Cd9 Co4 Sc1 Sn5 (No. 123), (100) face; ML-r2SCAN; work function φ 4.18 eV